# Learned estimates of DFT results for possibly hypothetical materials

With ML-DFT-r2SCAN, we obtain for Co5Mg (C2/m, #12) a G of 73 GPa.
Calculations on Hf2Zn3Ga3 (Pmmm) with ML-DFT-r2SCAN yield a G of 77 GPa.
With ML-r2SCAN+rVV10, we obtain for Sn9Sc8Tb4Te3 (P-42m, #111) a G of 41.4 GPa.
Calculations on Au3PdHg3CuCa2 (P-3m1, #164) with ML-DFT-r2SCAN yield a G of 14.8 GPa.
With ML-DFT-r2SCAN, we obtain for ZnNi2 (I4/mmm, #139) a G of 73 GPa.
Calculations on Sc2TiPd5 (Cmce) with ML-DFT-r2SCAN yield a G of 39.9 GPa.
Calculations on Ti2FeNaO6 (C2/c, #15) with ML-DFT-r2SCAN yield a G of 42.4 GPa.
Calculations on CaZn2In (Pmma) with ML-DFT-r2SCAN yield a G of 30.1 GPa.
With ML-DFT-r2SCAN, we obtain for Nb3Zr13As16 (Pm-3m, #221) a G of 65 GPa.
With ML-DFT (LDA), we obtain for Pd3Nb2Y15 (P-3m1, #164) a G of 23.9 GPa.
Calculations on KNa3SiO4 (P-1) with ML-DFT-r2SCAN yield a G of 28.3 GPa.
With ML-r2SCAN+rVV10, we obtain for CuRhHf4 (P4/mmm, #123) a G of 65 GPa.
With ML-r2SCAN+rVV10, we obtain for VTaCu6S8 (P-4m2, #115) a G of 28.0 GPa.
Calculations on Hg9Re3I5Cl10 (C2/m, #12) with ML-r2SCAN+D4 yield a G of 4.69 GPa.
With ML-r2SCAN+rVV10, we obtain for InSbO3 (Pnma, #62) a G of 54 GPa.
With ML-r2SCAN+rVV10, we obtain for C26H46Si2 (P-1) a G of 5.3 GPa.